Estimated by a model fitted to DFT

| crystal | symmetry | case | theory | result |
|---|---|---|---|---|
| diamond-cubic Ge | - | interstitial F next to interstitial N | ML-HSE06 | binding energy in the neutral charge state 1.59 eV |
| B3 AlAs | - | substitutional lithium on the aluminum sublattice paired with a lithium atom occupying an aluminum site | estimated HSE06 | binding energy associated with Li_Al(0) + Li_Al(0) → Li_Al–Li_Al(0) 0.66 eV |
| monoclinic Ga2O3 | - | Hf_Ga-Ta_Ga complex | surrogate HSE06 | E_B (neutral) 0.17 eV |
| monoclinic ZrO2 | - | S_O-Y_Zr complex | ML-HSE06 | binding energy (positive if they attract) (S_O(+4) + Y_Zr(-1) → S_O–Y_Zr(+3)) 1.07 eV |
| wurtzite BeO | - | nearest-neighbor pair of interstitial N and substitutional Mg on the Be sublattice | ML-estimated HSE06 | binding energy (positive if they attract) (Mg_Be(0) + N_i(0) → Mg_Be–N_i(0)) 0.45 eV |
| CuAu-type InGaAs2 | - | antimony substituting for gallium next to tin replacing a gallium atom, an ordered alloy | ML-estimated HSE06 | energy gain upon Sb_Ga(+2) + Sn_Ga(+1) → Sb_Ga–Sn_Ga(+3) -0.59 eV |
| silicon | - | nearest-neighbour pair of a single Ga atom replacing Si and the Se_Si substitutional defect | ML-predicted HSE06 | fixed-charge binding energy for Ga_Si(-1) + Se_Si(+1) → Ga_Si–Se_Si(0) 0.99 eV |
| alpha-quartz SiO2 | - | Mg_Si substitutional defect paired with a single C interstitial at nearest-neighbour distance | surrogate HSE06 | complex binding energy for total charge +2 3.88 eV |
| zinc-blende SiGe | F-43m | Ag substituting for Ge paired with Ga substituting for Ge at nearest-neighbour distance, an ordered alloy | surrogate HSE06 | fixed-charge binding energy (q = -1) 0.2 eV |
| wurtzite AlN | - | K_i interstitial paired with an extra, interstitial nitrogen atom | ML-estimated HSE06 | reaction energy gain for K_i(+1) + N_i(+1) → K_i–N_i(+2) -0.43 eV |
| cubic BN | - | 1NN complex of Si occupying one B site with one I atom in place of a host N atom | ML-estimated HSE06 | binding energy of the complex formed via I_N(0) + Si_B(0) → I_N–Si_B(0) 1.84 eV |
| litharge-type SnO | - | Li on Sn's site next to Nb on Sn's site | estimated HSE06 | binding energy (positive if they attract) (Li_Sn(-1) + Nb_Sn(+1) → Li_Sn–Nb_Sn(0)) 0.31 eV |
| bixbyite In2O3 | - | interstitial Co next to interstitial Li | surrogate HSE06 | binding energy at E_F = the conduction band's bottom -0.25 eV |
| θ-Al2O3 | - | Sb at a site normally held by Al next to N occupying one O site | ML-estimated HSE06 | neutral binding energy 2.64 eV |
| 4H-SiC | - | H_i defect immediately neighbouring a single Sr atom replacing Si | estimated HSE06 | defect-pair binding energy for Sr_Si(0) + H_i(+1) → Sr_Si–H_i(+1) 1.73 eV |
| fluorite CaF2 | - | nearest-neighbor pair of an extra, interstitial Ni atom and P replacing a F atom | surrogate HSE06 | binding energy for E_F pinned at the conduction band's bottom 0.46 eV |
| 2H-MoS2 | P63/mmc | nearest-neighbor pair of a Ni_i interstitial and Hf on the Mo site | estimated HSE06 | reaction energy gain for Hf_Mo(-1) + Ni_i(+1) → Hf_Mo–Ni_i(0) 0.87 eV |
| monoclinic HfO2 | - | Mg at a site normally held by Hf and Be at a site normally held by Hf on neighbouring sites | estimated HSE06 | pair binding energy at total charge -2 1.07 eV |
| beta-Si3N4 | - | C interstitial with the C-on-Si substitution as its nearest neighbour | estimated HSE06 | binding energy with the Fermi level at the conduction band's bottom 0.54 eV |
| crystalline InGaZnO4, with Ga and Zn ordered in rows | - | nearest-neighbour configuration of a single K interstitial and one As atom in place of a host Ga atom | surrogate HSE06 | energy gain upon As_Ga(+2) + K_i(+1) → As_Ga–K_i(+3) -0.66 eV |
| wurtzite ZnO | P63mc | nearest-neighbor pair of a Nb atom occupying a Zn site and Ga replacing a Zn atom | estimated HSE06 | pair binding energy at total charge +3 -0.86 eV |
| quartz-type GeO2 | - | nearest-neighbor pair of a F atom occupying an O site and B substituting for Ge | ML-predicted HSE06 | binding energy (positive if they attract) (B_Ge(0) + F_O(+1) → B_Ge–F_O(+1)) 1.05 eV |
| wurtzite GaN | P63mc | complex of a Hf atom occupying a Ga site and an extra, interstitial F atom | estimated HSE06 | equilibrium binding energy at the conduction band's bottom 1.03 eV |
| orthorhombic Si2N2O | - | nearest-neighbor pair of O at a N site and Ni on the Si site | surrogate HSE06 | binding energy associated with Ni_Si(-2) + O_N(0) → Ni_Si–O_N(-2) 2.4 eV |
| tetragonal SrTiO3 | I4/mcm | Ga in place of one Sr atom next to Zr on the Sr site | ML-predicted HSE06 | binding energy of the complex formed via Ga_Sr(-1) + Zr_Sr(+1) → Ga_Sr–Zr_Sr(0) 0.13 eV |
| zircon (ZrSiO<sub>4</sub>) | - | complex formed by the vanadium interstitial and substitutional Cd on the Zr site | ML-estimated hybrid DFT (HSE06) | E<sub>bind</sub> for Cd<sub>Zr</sub>[-2] + vanadium<sub>i</sub>[+1] → (Cd<sub>Zr</sub>-vanadium<sub>i</sub>)[-1] (isolated defects minus complex) 1.41 eV |
| rutile SnO2 | P42/mnm | Cl substituting for O as a nearest neighbour of Ti at a site normally held by Sn | ML-estimated HSE06 | energy released by the reaction Cl_O(+1) + Ti_Sn(0) → Cl_O–Ti_Sn(+1) 0.37 eV |
| zinc-blende BAs | - | Na_B substitutional defect next to Lu at a site normally held by B | ML-HSE06 | charge-conserving binding energy for Lu_B(0) + Na_B(0) + h⁺ → Lu_B–Na_B(+1) 0.7 eV |
| zinc-blende InP | F-43m | C_P substitutional defect with B at a site normally held by In as its nearest neighbour | surrogate HSE06 | binding energy with pair and constituents neutral -0.23 eV |
| cubic diamond (C) | - | complex of an extra, interstitial carbon atom and a fluorine interstitial | ML-HSE06 | binding energy at E_F = the conduction band's bottom 0.66 eV |
| Hf0.5Zr0.5O2 in hafnia's polar orthorhombic form, with Hf and Zr in alternate (001) planes | - | C_Hf substitution beside As at an O site | estimated HSE06 | binding energy of the complex formed via As_O(+5) + C_Hf(0) → As_O–C_Hf(+5) 3.89 eV |
| 2H-WSe2 | - | O atom occupying a Se site paired with Ti on the W site | surrogate HSE06 | binding energy with pair and constituents neutral 0.4 eV |